Surrogate-model predictions

## θ-Al2O3 (space group C2/m), single Sr atom replacing Al immediately neighbouring the As-on-Al substitution
estimated HSE06 results
binding energy of the -1 complex: 0.29 eV

## rhombohedral perovskite LaAlO3, one W atom in place of a host La atom in the first coordination shell of a single Hf atom replacing Al
ML-estimated HSE06 results
remark: shallow levels aren't counted
0/-1 level, VBM-referenced: 4.77 eV

## anatase TiO2, nearest-neighbor pair of a Ni atom at an interstitial site and substitutional Al on the Ti sublattice
ML-predicted HSE06 results
charge-conserving binding energy for Al_Ti(0) + Ni_i(+2) → Al_Ti–Ni_i(+2): 0.37 eV

## monoclinic HfO2, single As atom replacing O immediately neighbouring Lu on the Hf sublattice
ML-HSE06 results
binding energy associated with As_O(+5) + Lu_Hf(-1) → As_O–Lu_Hf(+4): 1.51 eV